Estimated by a model fitted to DFT

compound	functional	remark	work of interfacial separation [J/m²]
P4/nmm Ta2Se(001) on R-3m CuRhO2(01-12)	surrogate r²SCAN+rVV10	this method failed a lab check: work of separation	0.8